GaScAs2 [P-4m2], Ga vacancy, in the growth that favours it most
functional: ML-r2SCAN+rVV10 with HSE06 band edges
remark: further charges may be stable
defect formation energy ΔH_D,q (q = -1, E_F = E_V): 3.10 eV

rhombohedral Li₈TaNb₇O₂₄ [R3], hydrogen interstitial defect, at the chemical potential limit most favorable to the defect
functional: ML-r2SCAN with HSE06 band edges
remark: further charges may be stable
defect formation energy ΔH_D,q (q = -1, E_F = E_V): 6.08 eV

monoclinic BaLa₂Tl₂O₇ [P2/m], antisite thallium on the lanthanum sublattice, at the chemical potential limit most favorable to the defect
functional: ML-r2SCAN with HSE06 band edges
remark: further charges may be stable
defect formation energy ΔH_D,q (q = -1, E_F = E_V): 2.93 eV

orthorhombic Mg₂HgSeS₂ [Cmc2₁], selenium vacancy, at the chemical potential limit most favorable to the defect
functional: ML-r2SCAN+rVV10 with HSE06 band edges
remark: further charges may be stable
defect formation energy ΔH_D,q (q = -1, E_F = E_V): 4.50 eV